C₁₂H₁₀S₂ (space group #14) / ML-r²SCAN / electronic band gap at the r2SCAN level without SOC: 3.01 eV
TlPt₃O₄ (space group #225) / ML-r²SCAN / electronic band gap at the r2SCAN level without SOC: 0.94 eV
CsInBr₄ (space group #14) / ML-r²SCAN / electronic band gap at the r2SCAN level without SOC: 3.51 eV
Mn₃Fe₆Te₂Se₆S (space group #9) / ML-r²SCAN / electronic band gap at the r2SCAN level without SOC: 0.53 eV
Sr2BiTaO6 (space group Fm-3m) / ML-r²SCAN / electronic band gap at the r2SCAN level without SOC: 2.80 eV
Mn₂SnHgCl₁₀ (space group #71) / ML-r²SCAN / electronic band gap at the r2SCAN level without SOC: 1.70 eV
KYAs2O7 (space group P21/c) / ML-r²SCAN / electronic band gap at the r2SCAN level without SOC: 4.68 eV
Ge(SeO₃)₂ (space group #14) / ML-r²SCAN / electronic band gap at the r2SCAN level without SOC: 4.89 eV
K₂BeSiSe₄ (space group #70) / ML-r²SCAN / electronic band gap at the r2SCAN level without SOC: 2.92 eV
CsDy₂Cl₇ (space group #62) / ML-r²SCAN (remark: 4f levels left out) / electronic band gap at the r2SCAN level without SOC: 4.95 eV
double perovskite K₂LiInF₆ / ML-r²SCAN / electronic band gap at the r2SCAN level without SOC: 6.55 eV
Y₂BaO₆ (space group #162) / ML-r²SCAN / electronic band gap at the r2SCAN level without SOC: 3.54 eV
CaNb₂O₃(AsO₄)₂ (space group #15) / ML-r²SCAN / electronic band gap at the r2SCAN level without SOC: 3.24 eV
ordered ZnI₀.₅Cl₁.₅ (space group #25) / ML-r²SCAN / electronic band gap at the r2SCAN level without SOC: 2.68 eV
Ba4Nb2O9 (space group P63/m) / ML-r²SCAN / electronic band gap at the r2SCAN level without SOC: 4.12 eV
BeMnSe₂ (space group #122) / ML-r²SCAN / electronic band gap at the r2SCAN level without SOC: 2.45 eV